Surrogate-model predictions for known or invented materials (not first-principles results):

We ran ML-r2SCAN meta-GGA on EuInPt (R-3, #148) and found that its largest spin magnetic moment in an atom-centered sphere is 6.8 μ_B.
When In3Ir3Mg4Pt5 (Pbam, #55) is calculated with ML-r2SCAN meta-GGA, the largest spin magnetic moment in an atom-centered sphere is 0.4 μ_B.
When CrF5Pd (C2/c, #15) is calculated with ML-r2SCAN+U, the largest spin magnetic moment in an atom-centered sphere is 2.3 μ_B.
We ran ML-r2SCAN meta-GGA on Co2PtSc6 (Immm, #71) and found that its largest spin magnetic moment in an atom-centered sphere is 0.7 μ_B.
We ran ML-r2SCAN meta-GGA on Bi3Ir4LiNi2Sc12 (P3m1, #156) and found that its largest spin magnetic moment in an atom-centered sphere is 0.3 μ_B.
When EuPtSb (Pnma, #62) is calculated with ML-r2SCAN meta-GGA, the largest spin magnetic moment in an atom-centered sphere is 6.8 μ_B.
When CCa2Mn2Si2 (C2/m, #12) is calculated with ML-r2SCAN meta-GGA, the largest spin magnetic moment in an atom-centered sphere is 2.4 μ_B.
We ran ML-r2SCAN meta-GGA on BiMnP2 (P63/mmc, #194) and found that its largest spin magnetic moment in an atom-centered sphere is 3.0 μ_B.
We ran ML-r2SCAN+U on CoIr2Ni18O36Ru (Cmmm, #65) and found that its largest spin magnetic moment in an atom-centered sphere is 1.8 μ_B.
When Co2IrSb3 (P4/mmm) is calculated with ML-r2SCAN meta-GGA, the largest spin magnetic moment in an atom-centered sphere is 1.2 μ_B.
We ran ML-r2SCAN meta-GGA on Co4Ni3Fe2 (C2/m) and found that its largest spin magnetic moment in an atom-centered sphere is 2.9 μ_B.
When Zn6Mn5Ge3N14 (P3) is calculated with ML-r2SCAN meta-GGA, the largest spin magnetic moment in an atom-centered sphere is 3.4 μ_B.
We ran ML-r2SCAN+U on Li4MnO6Ru (C2, #5) and found that its largest spin magnetic moment in an atom-centered sphere is 2.9 μ_B.
We ran ML-r2SCAN meta-GGA on CaIrZn2 (Cmcm, #63) and found that its largest spin magnetic moment in an atom-centered sphere is 0.2 μ_B.
When Ag2Cl9Fr3Ni (P-3m1, #164) is calculated with ML-r2SCAN+U+rVV10, the largest spin magnetic moment in an atom-centered sphere is 1.6 μ_B.
When Al5Cu4Ni (P4/mmm, #123) is calculated with ML-r2SCAN meta-GGA, the largest spin magnetic moment in an atom-centered sphere is 0.4 μ_B.
We ran ML-r2SCAN meta-GGA on BaIrO6Sn (P-31c, #163) and found that its largest spin magnetic moment in an atom-centered sphere is 1.2 μ_B.
We ran ML-r2SCAN meta-GGA on BaGd2PdO5 (P21/c) and found that its largest spin magnetic moment in an atom-centered sphere is 6.9 μ_B.
We ran ML-r2SCAN+U on CeMg2MnO6 (P21/c, #14) and found that its largest spin magnetic moment in an atom-centered sphere is 2.6 μ_B.
We ran ML-r2SCAN meta-GGA on CuGeF6 (P-1) and found that its largest spin magnetic moment in an atom-centered sphere is 0.8 μ_B.
We ran ML-r2SCAN+U on NiO7Si2V (P1, #1) and found that its largest spin magnetic moment in an atom-centered sphere is 1.7 μ_B.
When Fe14Nb4Ru33Th21Zn (Cm, #8) is calculated with ML-r2SCAN meta-GGA, the largest spin magnetic moment in an atom-centered sphere is 2.9 μ_B.
When CoMg3 (P-6m2, #187) is calculated with ML-r2SCAN meta-GGA, the largest spin magnetic moment in an atom-centered sphere is 1.7 μ_B.
When AsCrIrO6 (P42/mmc, #131) is calculated with ML-r2SCAN meta-GGA, the largest spin magnetic moment in an atom-centered sphere is 2.3 μ_B.